# Surrogate-model predictions for possibly hypothetical materials

| Crystal | Symmetry | System | Method | Remark | Result |
|---|---|---|---|---|---|
| amorphous Se59As22S19 | - | - | ML-r2SCAN+D3 | a learned potential made the glass | formation energy 0.03 eV/atom |
| junction between GaP and AlP1−xSbx (x = 0.0625), strained to AlAs0.4375P0.5625 (001) | - | - | ML-HSE06+SOC | this method failed a lab check | electron barrier from the first layer into the second -0.40 eV |
| Fm-3m NdTe(100)/F-43m BAs(110) Schottky contact | - | - | ML-r2SCAN+rVV10 with HSE06 band edges | this method failed a lab check; 4f levels left out | electron barrier 1.43 eV |
| Mg3ZrB6Pt | C2/m | - | ML-DFT (r2SCAN) | - | bulk modulus 159 GPa |
| rhombohedral NiCdO2 | #166 | - | ML-r2SCAN+U | - | formation energy -1.22 eV/atom |
| triclinic Zn12H12I3N2Sb | #2 | - | ML-r2SCAN+rVV10 | - | bulk modulus 21.2 GPa |
| Ti3Sn7O20 | Cmmm | - | ML-r2SCAN, quasi-harmonic to first order | - | mean linear thermal expansion at 300 K by r2SCAN 4.2 10⁻⁶/K |
| tetragonal AlNb14Ta | #123 | - | ML-DFT (r2SCAN) | - | estimated band gap 0.00 eV |
| BiS2 | C2/m | Sn on Bi's site | an ML model of the study of a defect (r2SCAN+rVV10, against HSE06's band edges, with one trapped carrier's self-interaction removed) | further charges may be stable | defect's formation energy in mid-gap, under the growth that favours it 0.54 eV |
| trigonal W2Cr2N3 | #164 | neutral vacant nitrogen site, under nitrogen-rich conditions | ML-DFT (r2SCAN) | - | formation energy 1.78 eV |
| orthorhombic NiBaGe(001) slab | #62 | - | ML-RPBE | - | adsorption energy of H by RPBE -0.12 eV |
| SbAg4Al5 | P4/mmm | - | ML-DFT (r2SCAN) | - | bulk modulus 89 GPa |